These calculated values have been blurred a little, so none is exact.

For reference, the approximate HSE transition level below conduction band (0/-1) for Pt on Si's site next to interstitial H in diamond cubic Si (Fd-3m) is 0.41 eV.
Note that the approximate HSE transition level below conduction band (+2/+1) for the Ti–Li complex (Ti_{Ga}–Li_{Ga}) in beta-Ga2O3 is 4.0 eV.
Result for C on Al's site next to C on Al's site in alpha-Al2O3 (R-3c), approximate HSE level, transition level below conduction band (+4/+3): about 8.2 eV.
For the transition level below conduction band (0/-1) of the Mg–Al complex (Mg_{Si}–Al_{Si}) in alpha-quartz SiO2 (remark: the host may rearrange around Al_Si–Mg_Si(0)), approximate HSE yields about 5.34 eV.
The approximate HSE transition level below conduction band (-2/-3) for the Si–N complex (Si_{Hf}–N_{O}) in orthorhombic HfO2 (Pca21) (remark: some electrons of N_O–Si_Hf(-2) may be the host's own; some electrons of N_O–Si_Hf(-3) may be the host's own) is about 0.6 eV.
In the approximate HSE description of the vacancy–N complex (V_{C}–N_{C}) in 4H-SiC, the transition level below conduction band (0/-1) is 0.8 eV.
Next is the O–F complex (O_{i}–F_{C}) in 4H-SiC (remark: at or just beyond a band edge in HSE06), where approximate HSE puts the transition level below conduction band (0/-1) at 0.1 eV.
Within approximate HSE, the transition level below conduction band (0/-1) for B on N's site next to interstitial H in h-BN (P63/mmc) comes to about 3.55 eV.
Density functional theory with approximate HSE puts the transition level below conduction band (+2/+1) for C on N's site next to O on N's site in wurtzite AlN (P63mc) at 5.06 eV.
Approximate HSE | the Ga–Zn complex (Ga_{i}–Zn_{Ga}) in β-Ga2O3 (remark: at or just beyond a band edge in HSE06) | transition level below conduction band (+2/0) | about -0.55 eV
We report the approximate HSE transition level below conduction band (+1/0) for La on Hf's site next to Mg on Hf's site in HfO2 (Pca21) (remark: the host may rearrange around La_Hf–Mg_Hf(+1)) as about 5.8 eV.
For the transition level below conduction band (+1/-1) of the vacancy–Sn complex (V_{In}–Sn_{In}) in monoclinic ZnGaInO4 (P2/m, long-range-ordered alloy) (remark: the host may rearrange around Sn_In–v_In(+1)), approximate HSE yields about 2.37 eV.
